| crystal | symmetry | system | functional | remark | result |
|---|---|---|---|---|---|
| tetragonal Sr₈Sb₄OF₂ | I4/mmm | - | ML-r2SCAN and r2SCAN+rVV10 | - | static dielectric constant 18 |
| orthorhombic Li₂Mn₃F₁₀(010) slab | Cmc2₁ | from the bulk band edges | ML-HSE06 hybrid DFT | - | ionization potential 8.0 eV |
| orthorhombic GaNiAs | Pnma | - | ML-r2SCAN meta-GGA | - | resistivity at 300 K 32 μΩ cm |
| triclinic Y₄RhIn(12̄0) slab | P1̄ | - | ML-r2SCAN meta-GGA | - | surface energy 1.0 J/m2 |
| rhombohedral Ba₉Sr₄Cu₂Ge₁₂Pd₆ | R3 | - | ML-r2SCAN meta-GGA | - | shear modulus 22 GPa |
| Ag | Fm-3m | dilute Cu solute | ML-r2SCAN meta-GGA | - | heat of solution from its element 0.4 eV |
| Sn–Si₀.₇₁₈₇₅Ge₀.₂₈₁₂₅ heterointerface on a (001) Ge₀.₈₇₅Sn₀.₁₂₅ substrate | - | - | ML-HSE06 with spin–orbit coupling | this method failed a lab check | hole barrier from the first layer into the second 0.3 eV |
| Cu₂SiS₃(010) covered by Mg₃Sb₂(0001) | - | - | ML-r2SCAN+rVV10 | this method failed a lab check | work of separation 0.8 J/m² |
| Re₃W/a-SiO₂ gate stack | - | - | ML-r2SCAN meta-GGA | a learned potential made the glass; this method failed a lab check | effective work function 4.2 eV |
| tetragonal La₂Ag₂O₂TeSe | P4mm | tellurium-site magnesium (Mg(Te)), optimal growth conditions for forming the defect | ML-r2SCAN with HSE06 band edges | further charges may be stable | formation energy with Fermi level in mid gap 3.1 eV |
| monolayer PtS2 on AuIn2(111) | - | - | ML-r2SCAN+rVV10 | - | unrelaxed work of separation 0.6 J/m² |
| monoclinic ScGeNbO₆(110) slab | P2₁/c | - | ML-r2SCAN+rVV10 | - | ionization potential 7.7 eV |
| rhombohedral MgZnSeS | R3m | zinc-site aluminum (Al(Zn)), optimal growth conditions for forming the defect | ML-r2SCAN with HSE06 band edges | further charges may be stable | formation energy with Fermi level in mid gap -0.4 eV |
| tetragonal BaCdAsF | P4/nmm | - | ML-r2SCAN meta-GGA | - | electronic permittivity by r2SCAN 7.1 |
| CaY2NiGe3 | P4/nmm | - | ML-r2SCAN meta-GGA | - | predicted band gap 0.0 eV |
| rhombohedral Mg₂ScNbO₆ | R3 | - | ML-r2SCAN meta-GGA | - | bulk modulus 167 GPa |